Machine-learning estimates, not calculations

| Formula | Method | Remark | Work of separation [J/m²] |
|---|---|---|---|
| CsCl-type VTc(100) with a hexagonal Ta2AlC(0001) overlayer | surrogate r2SCAN+rVV10 | - | 5.68 |
| orthorhombic ZrGe2(001) with a hexagonal close-packed Os(0001) overlayer | surrogate r2SCAN+rVV10 | - | 3.44 |
| cubic BaF2(111) with a hexagonal MgTe(10-10) overlayer | surrogate r2SCAN+rVV10 | - | 0.76 |
| Ru(0001)/NaF(110) (rock salt structure) interface | surrogate r2SCAN+rVV10 | this method failed a lab check: a work of adhesion's change between two substrates | 0.64 |